At the ML-DFT (r2SCAN) level, the (130) LuS₂ surface (No. 71) shows an E_vac − E_VBM of 5.55 eV.

According to ML-r2SCAN+U, the (100) Ra₂MgV₂O₈ surface (No. 12) has an E_vac − E_VBM of 5.52 eV.

According to ML-DFT (r2SCAN), the (102̄) KGe₃N₃ surface (No. 14) has an E_vac − E_VBM of 3.36 eV.

According to ML-r2SCAN+rVV10, the (202̄1) Ba₂SiO₄ surface (No. 173) has an E_vac − E_VBM of 4.35 eV.

According to ML-DFT (r2SCAN), the (0001) Ga₂Ca₂Se₂O₃ surface (No. 164) has an E_vac − E_VBM of 5.80 eV.

According to ML-r2SCAN+rVV10, the (010) B₆P surface (No. 53) has an E_vac − E_VBM of 5.73 eV.

According to ML-r2SCAN+rVV10, the (101̄1) Nd₂La₄Te₃Se₆ surface (No. 146) (remark: 4f levels left out) has an E_vac − E_VBM of 5.40 eV.

According to ML-DFT (r2SCAN), the (0001) Nb₄Ca₅O₁₅ surface (No. 150) has an E_vac − E_VBM of 5.81 eV.

At the ML-r2SCAN+rVV10 level, the (101̄0) Fe₆As₂Se₆S₃N surface (No. 189) shows an E_vac − E_VBM of 5.19 eV.

According to ML-DFT (r2SCAN), the (100) TiRhSmO₅ surface (No. 55) (remark: 4f levels left out) has an E_vac − E_VBM of 4.60 eV.

At the ML-r2SCAN+rVV10 level, the (012) Rb₂SeO₄ surface (No. 62) shows an E_vac − E_VBM of 6.09 eV.

According to ML-r2SCAN+U, the (100) C₄H₄CaO₆ surface (No. 15) has an E_vac − E_VBM of 6.65 eV.

At the ML-r2SCAN+rVV10 level, the (101) surface of InGaS2 (Pnma) shows an E_vac − E_VBM of 5.67 eV.

According to ML-DFT (r2SCAN), the (001) MoY₃N₅ surface (No. 62) has an E_vac − E_VBM of 4.78 eV.

According to ML-r2SCAN+rVV10, the (103) La₂WO₇ surface (No. 140) has an E_vac − E_VBM of 6.22 eV.

According to ML-r2SCAN+rVV10, the (100) Bi₂CaBa₂ surface (No. 36) has an E_vac − E_VBM of 3.77 eV.

According to ML-r2SCAN+rVV10, the (010) ordered In₀.₇₅Ga₀.₂₅N surface (No. 31) has an E_vac − E_VBM of 5.36 eV.

At the ML-r2SCAN+rVV10 level, the (010) AuCsFrSb surface (No. 59) shows an E_vac − E_VBM of 1.78 eV.

At the ML-DFT (r2SCAN) level, the (101) SnGa₂ZnN₄ surface (No. 114) shows an E_vac − E_VBM of 5.54 eV.

According to ML-DFT (r2SCAN), the (110) cation-ordered orthorhombic TiZnN₂ surface has an E_vac − E_VBM of 4.72 eV.

At the ML-DFT (r2SCAN) level, the (011̄2) TlCs₂ClBr₂ surface (No. 164) shows an E_vac − E_VBM of 5.43 eV.

According to ML-r2SCAN+rVV10, the (103) SnCr₂Se₅ surface (No. 70) has an E_vac − E_VBM of 5.40 eV.

At the ML-DFT (r2SCAN) level, the (010) OSi₂C₂Ni surface (No. 36) shows an E_vac − E_VBM of 5.42 eV.

According to ML-r2SCAN+rVV10, the (110) Al₂CdGeN₄ surface (No. 31) has an E_vac − E_VBM of 5.34 eV.